Q: What does ML-r2SCAN+U give for lead manganese tin oxide (Pb<sub>8</sub>MnSn<sub>6</sub>O<sub>21</sub>) (space group #167)?
A: The m<sub>e</sub>* (∥ ab) is 0.5 m₀.

Task: estimate the ML-r2SCAN result for calcium aluminum carbide (CaAl<sub>2</sub>C<sub>2</sub>) (space group #194).
Answer: m<sub>e</sub>* (∥ ab) 0.3 m₀

Task: estimate the ML-r2SCAN+rVV10 result for K<sub>2</sub>Ru(OH)<sub>6</sub> (space group #147).
Answer: m<sub>e</sub>* (∥ ab) 18 m₀

Q: What does ML-r2SCAN give for KRbTa2Se4 (space group P-3m1)?
A: The m<sub>e</sub>* (∥ ab) is 0.7 m₀.

Q: What does ML-r2SCAN give for Y6Pt3S14 (space group P3)?
A: The m<sub>e</sub>* (∥ ab) is 3 m₀.

Q: What does ML-r2SCAN+U give for InCo(PO<sub>4</sub>)<sub>2</sub> (space group #164)?
A: The m<sub>e</sub>* (∥ ab) is 8 m₀.

Task: estimate the ML-r2SCAN+U result for Li4ZnCuO4 (space group P-42m).
Answer: m<sub>e</sub>* (∥ ab) 5 m₀

Task: estimate the ML-r2SCAN+rVV10 result for cesium potassium calcium chloride (CsK<sub>2</sub>Ca<sub>2</sub>Cl<sub>7</sub>) (space group #139).
Answer: m<sub>e</sub>* (∥ ab) 0.4 m₀

Q: What does ML-r2SCAN+rVV10 give for Tb<sub>2</sub>Mg<sub>3</sub>Si<sub>2</sub>Se<sub>10</sub> (space group #148)?
A: The m<sub>e</sub>* (∥ ab) is 1.3 m₀.

Task: estimate the ML-r2SCAN result for lithium iridium fluoride (Li<sub>2</sub>IrF<sub>6</sub>) (space group #164).
Answer: m<sub>e</sub>* (∥ ab) 17 m₀

Q: What does ML-r2SCAN+U give for francium platinum chloride (FrPtCl<sub>3</sub>) (space group #194)?
A: The m<sub>e</sub>* (∥ ab) is 4 m₀.

Task: estimate the ML-r2SCAN+rVV10 result for C<sub>20</sub>H<sub>20</sub>CuF<sub>6</sub>As<sub>4</sub>P (space group #82).
Answer: m<sub>e</sub>* (∥ ab) 2.8 m₀

Task: estimate the ML-r2SCAN+rVV10 result for NaTcO<sub>2</sub>F<sub>4</sub> (space group #113).
Answer: m<sub>e</sub>* (∥ ab) 21 m₀

Task: estimate the ML-r2SCAN+U result for gadolinium nickel oxide (Gd<sub>4</sub>Ni<sub>3</sub>O<sub>8</sub>) (space group #139).
Answer: m<sub>e</sub>* (∥ ab) 1.1 m₀

Task: estimate the ML-r2SCAN result for yttrium thallium oxide (YTlO<sub>3</sub>) (space group #194).
Answer: m<sub>e</sub>* (∥ ab) 0.3 m₀

Q: What does ML-r2SCAN give for lead beryllium oxide (PbBe<sub>15</sub>O<sub>16</sub>) (space group #143)?
A: The m<sub>e</sub>* (∥ ab) is 1.1 m₀.

Task: estimate the ML-r2SCAN result for BiCoF6 (space group P-31c).
Answer: m<sub>e</sub>* (∥ ab) 33 m₀

Q: What does ML-r2SCAN+rVV10 give for CsHgInCl6 (space group P312)?
A: The m<sub>e</sub>* (∥ ab) is 0.8 m₀.

Task: estimate the ML-r2SCAN result for barium zinc tungsten oxide (BaZnW<sub>2</sub>O<sub>8</sub>) (space group #164).
Answer: m<sub>e</sub>* (∥ ab) 3 m₀

Task: estimate the ML-r2SCAN result for MgHfWO6 (space group P-31c).
Answer: m<sub>e</sub>* (∥ ab) 2.0 m₀

Q: What does ML-r2SCAN+rVV10 give for Cs7O2BrF2 (space group I4/mmm)?
A: The m<sub>e</sub>* (∥ ab) is 0.4 m₀.

Q: What does ML-r2SCAN+rVV10 give for Rb4Y3NpS8 (space group R-3m)?
A: The m<sub>e</sub>* (∥ ab) is 0.5 m₀.

Task: estimate the ML-r2SCAN+rVV10 result for BaRaS2 (space group P4/nmm).
Answer: m<sub>e</sub>* (∥ ab) 0.4 m₀

Task: estimate the ML-r2SCAN+rVV10 result for thallium bismuth copper fluoride (TlBiCu<sub>2</sub>F<sub>6</sub>) (space group #148).
Answer: m<sub>e</sub>* (∥ ab) 0.8 m₀

Q: What does ML-r2SCAN give for Ac<sub>2</sub>ZrN<sub>2</sub>S<sub>2</sub> (space group #139)?
A: The m<sub>e</sub>* (∥ ab) is 0.24 m₀.

Task: estimate the ML-r2SCAN result for strontium barium aluminum oxide (SrBa<sub>2</sub>Al<sub>6</sub>O<sub>12</sub>) (space group #174).
Answer: m<sub>e</sub>* (∥ ab) 0.7 m₀

Task: estimate the ML-r2SCAN+rVV10 result for BaSr3Bi2O (space group I4mm).
Answer: m<sub>e</sub>* (∥ ab) 0.16 m₀

Q: What does ML-r2SCAN+U give for zinc cadmium iron oxide (ZnCdFe<sub>4</sub>O<sub>8</sub>) (space group #160)?
A: The m<sub>e</sub>* (∥ ab) is 1.9 m₀.

Q: What does ML-r2SCAN+U give for calcium manganese molybdenum oxide (CaMnMo<sub>2</sub>O<sub>8</sub>) (space group #119)?
A: The m<sub>e</sub>* (∥ ab) is 1.5 m₀.

Task: estimate the ML-r2SCAN result for calcium magnesium scandium oxide (CaMg<sub>2</sub>Sc<sub>6</sub>O<sub>12</sub>) (space group #174).
Answer: m<sub>e</sub>* (∥ ab) 2.2 m₀

Q: What does ML-r2SCAN+rVV10 give for CsLuSe2 (space group R-3m)?
A: The m<sub>e</sub>* (∥ ab) is 0.4 m₀.

Task: estimate the ML-r2SCAN+U result for praseodymium molybdenum oxide (Pr<sub>3</sub>MoO<sub>6</sub>) (space group #148).
Answer: m<sub>e</sub>* (∥ ab) 1.1 m₀